Neural-network predictions for real and hypothetical materials (not first-principles results)

| crystal | space group | system | functional | remark | result |
|---|---|---|---|---|---|
| zircon-type HfSiO₄ | - | Sbᵢ | an ML model of the study of a defect (r²SCAN, against HSE06's band edges) | further charges may be stable | energy of formation of the defect with the Fermi energy at the gap centre, in the growth limit that favours it 7.12 eV |
| SrWN2 | P63/mmc | C on N's site, in the growth that favours it most | ML-r²SCAN with HSE06 band edges | further charges may be stable | defect formation enthalpy with the Fermi energy at midgap 0.46 eV |
| sillenite Bi₁₂GeO₂₀ | - | Znᵢ | an ML model of the study of a defect (r²SCAN, against HSE06's band edges) | further charges may be stable | energy of formation of the defect with the Fermi energy at the gap centre, in the growth limit that favours it 1.54 eV |
| hexagonal BeO | No. 186 | Mg_Be, in the growth that favours it most | ML-r²SCAN with HSE06 band edges | further charges may be stable | defect formation enthalpy with the Fermi energy at midgap 1.55 eV |
| monoclinic GeTiO₄ | No. 13 | Tiᵢ, in the growth that favours it most | ML-r²SCAN with HSE06 band edges | further charges may be stable | defect formation enthalpy with the Fermi energy at midgap -0.45 eV |
| In3GaO6 | R-3 | Nd on In's site, in the growth that favours it most | ML-r²SCAN with HSE06 band edges | further charges may be stable | defect formation enthalpy with the Fermi energy at midgap 0.95 eV |
| orthorhombic BiSrO₂Br | No. 63 | Tm_Bi, in the growth that favours it most | ML-r²SCAN with HSE06 band edges | further charges may be stable | defect formation enthalpy with the Fermi energy at midgap 0.89 eV |
| MoSeS | P-6m2 | Se on Mo's site, in the growth that favours it most | ML-r²SCAN+rVV10 with HSE06 band edges | further charges may be stable | defect formation enthalpy with the Fermi energy at midgap 3.61 eV |